Estimates from a network trained on simulations for possibly hypothetical materials (not first-principles results):

| Crystal | Symmetry | System | Theory | Remark | Result |
|---|---|---|---|---|---|
| P41212 Ti5Si4(001) on Fm-3m SrF2(110), fit 2 | - | - | ML-r2SCAN+rVV10 with HSE06 band edges | this method failed a lab check | Ec − EF at the interface 2.13 eV |
| TbY3Ga4Ni4O16 | Imma | Y vacancy | an ML model of the study of a defect (r2SCAN, against HSE06's band edges, with one trapped carrier's self-interaction removed) | further charges may be stable | E_f(defect) at EF = (EV + EC)/2 for the most favorable chemical potentials 1.52 eV |
| bilayer YHfI | - | - | ML-r2SCAN+rVV10 | this method failed a lab check | work of separation 0.316 J m⁻² |
| CsThSnP3 | Cmcm, #63 | C on the P site (C_P) | ML-r2SCAN with HSE06 band edges | further charges may be stable | (+/0) thermodynamic transition level above the valence band edge 0.26 eV |
| single-layer SnO/Pd (110) | - | - | ML-r2SCAN+rVV10 with HSE06 band edges | this method failed a lab check | Ec − EF at the interface 2.19 eV |
| MoMg2S | C2/m, #12 | - | ML-HSE06 | - | predicted energy gap 0.00 eV |
| In0.125Al0.375Ga0.5As/In0.4375Al0.5625As0.75Sb0.25 heterojunction on a (001) InP substrate | - | - | ML-HSE06 + spin-orbit coupling | this method failed a lab check | conduction-band offset (In0.4375Al0.5625As0.75Sb0.25 minus In0.125Al0.375Ga0.5As) 0.14 eV |
| BaLi4AsP | R-3m, #166 | - | ML-r2SCAN | - | electron effective mass 0.43 mₑ |
| FrNbTe2 | P6_3/mmc, #194 | (0001) surface plane, from the bulk band edges | ML-HSE06 | - | VBM depth below vacuum 1.97 eV |
| Al0.6875Ga0.3125P0.625Sb0.375/In0.75Al0.25As0.75P0.25 on InP(001) | - | - | ML-HSE06 + spin-orbit coupling | this method failed a lab check | conduction-band offset (In0.75Al0.25As0.75P0.25 minus Al0.6875Ga0.3125P0.625Sb0.375) -0.32 eV |
| MoP (10-10) (P-6m2) contact on CdCN2 (01-12) (R-3m), coincidence cell 2 | - | - | ML-r2SCAN+rVV10 with HSE06 band edges | this method failed a lab check | Ec − EF at the interface 2.07 eV |
| V9Si6Ir4Ru12 | R3m, #160 | (11-20) surface plane | ML-r2SCAN+rVV10 | - | vacuum work function 4.73 eV |